Machine-learning estimates (not calculations).

[ML-r2SCAN+rVV10] barium oxide (110) (rock salt type) with a calcium(111) overlayer (remark: this method failed a lab check): W_sep = 1.24 J/m2
[ML-r2SCAN+rVV10] SrO-terminated strontium titanate (001) (cubic perovskite type) with a titanium nitride (001) overlayer (remark: this method failed a lab check): W_sep = 0.78 J/m2
[ML-r2SCAN+rVV10] molybdenum monoboride (112) (α-MoB type) with an antimony(0001) overlayer (remark: this method failed a lab check): W_sep = 1.25 J/m2
[ML-r2SCAN+rVV10] boron arsenide (110) (zinc blende type) with a scandium trialuminide (111) overlayer (remark: this method failed a lab check): W_sep = 1.85 J/m2
[ML-r2SCAN+rVV10] V(110) on CoSi(001) (FeSi structure) (remark: this method failed a lab check): W_sep = 4.72 J/m2
[ML-r2SCAN+rVV10] dimolybdenum carbide (110) (ζ-Fe2N type) with a copper(001) overlayer (remark: this method failed a lab check): W_sep = 3.47 J/m2
[ML-r2SCAN+rVV10] alumina(100) (β-gallia structure) with a cadmium(0001) overlayer (remark: this method failed a lab check): W_sep = 0.40 J/m2
[ML-r2SCAN+rVV10] palladium silicide (101̄1) (Fe2P type) with an aluminum(111) overlayer (remark: this method failed a lab check): W_sep = 2.45 J/m2